Estimates, from a fitted model

Columns: ML-estimated fundamental gap [eV]; ML-estimated thermal conductivity [W m⁻¹ K⁻¹]
TbV1.98Pr0.02BiO8 is 2.60 2.27
Ga2NiSe4 is 1.17 3.68
BaLi2SO5 is 7.11 1.72
Pb0.4Ca0.288Zn0.012Sr0.3MoO4 [I41/a] is 3.59 1.87
Nd3CuRhS7 is 1.46 1.15
Ga3SiNiAs5 is 1.10 4.95
CsPbI0.8Br2.2 [Pnma] is 2.22 0.227
SrZnSiS4 is 4.14 1.45
Zn(ClO3)2 is 6.94 1.63
P2S6AgSb is 1.99 1.00
Li2.82Na0.18VO4 [Pmn21] is 3.82 3.67
Hg6Se5Cl2 is 1.93 0.414
MgSnO2 is 2.61 6.2
Li0.4Cs0.6I is 5.60 0.51
GdS3 [P21/m] is 2.15 2.60
Ba1.96Ca0.04NiWO6 is 3.21 3.50
Sc4VW6Cl3O25 is 3.22 2.73
K2NaVSe4 [Fddd] is 1.77 0.85
Y4AlSbO9 is 4.16 1.92
LaF2.55H0.45 is 7.64 3.64
TlScO2 is 2.55 2.56
CsCa2As3S10 is 2.44 0.97
Nd2Ta2O7Br2 is 3.81 1.81
H0.04Ag1.96CrO4 [Pnma] is 1.79 0.84
KAl2BiO5 is 3.75 2.20
Nd0.1Eu0.9VO4 is 3.21 4.19
CsTe2S6 is 1.96 0.86
Sm2Ta4Cu7O20 is 2.09 1.91
BaZnB2O5 is 4.52 2.44
K2CuCl2Br2 is 1.84 1.03
Ba3MoN4 is 2.04 2.21
Li3Nd7PH3S13 is 2.48 0.99